Surrogate-model predictions

| compound | theory | remark | result |
|---|---|---|---|
| monoclinic Li3TaO4(001) covered by orthorhombic Ba2In2O5(100) | estimated r2SCAN+rVV10 | - | ideal work of separation (W_sep) 1.77 J m⁻² |
| R-3c InF3(0001) on P63/mmc K3Sb(0001) | estimated r2SCAN+rVV10 | - | ideal work of separation (W_sep) 1.27 J m⁻² |
| cubic Ca(100) covered by tetragonal FePd(101) | estimated r2SCAN+rVV10 | - | ideal work of separation (W_sep) 2.43 J m⁻² |
| monoclinic Ti8Se3(20-1) covered by hexagonal MnSb(10-10) | estimated r2SCAN+rVV10 | - | ideal work of separation (W_sep) 2.84 J m⁻² |
| orthorhombic WP2(021) covered by hexagonal Mg(10-11) | estimated r2SCAN+rVV10 | - | ideal work of separation (W_sep) 1.98 J m⁻² |
| Fm-3m Al(110) on P21/m MoTe2(001) | estimated r2SCAN+rVV10 | - | ideal work of separation (W_sep) 0.63 J m⁻² |
| I4/mcm Zr2Si(101) on Pm-3m VRh3(110) | estimated r2SCAN+rVV10 | - | ideal work of separation (W_sep) 4.77 J m⁻² |
| P-3m1 TiTe2(0001) on P63/mmc BaAgP(0001) | estimated r2SCAN+rVV10 | this method failed a lab check: work of separation | ideal work of separation (W_sep) 0.71 J m⁻² |
| cubic MgS(100) covered by cubic LaPb3(100) | estimated r2SCAN+rVV10 | this method failed a lab check: work of separation | ideal work of separation (W_sep) 0.64 J m⁻² |
| Pt(111) on N-ended Ti3AlN(001) (antiperovskite structure) | estimated r2SCAN+rVV10 | this method has passed no lab check, and failed one on pairs that react | separation work 4.47 J m⁻² |
| cubic NbN(100) covered by cubic Co2FeAl(110) | estimated r2SCAN+rVV10 | - | ideal work of separation (W_sep) 2.7 J m⁻² |
| tetragonal MnPd(110) covered by W(110) (Im-3m) | estimated r2SCAN+rVV10 | - | ideal work of separation (W_sep) 4.19 J m⁻² |
| P6/mmm NdGa2(0001) on P63/mcm Y5Si3(0001) | estimated r2SCAN+rVV10 | - | ideal work of separation (W_sep) 2.37 J m⁻² |
| tetragonal Cs2HgO2(001) covered by orthorhombic Hf3AlN(010) | estimated r2SCAN+rVV10 | this method failed a lab check: work of separation | ideal work of separation (W_sep) 0.77 J m⁻² |
| Fd-3m Bi2Ir2O7(110) on Fm-3m Rb2PbCl6(110) | estimated r2SCAN+rVV10 | this method failed a lab check: work of separation | ideal work of separation (W_sep) 1.08 J m⁻² |
| rhombohedral Ni3S2(01-12) covered by tetragonal Pt3Ge(101) | estimated r2SCAN+rVV10 | - | ideal work of separation (W_sep) 2.82 J m⁻² |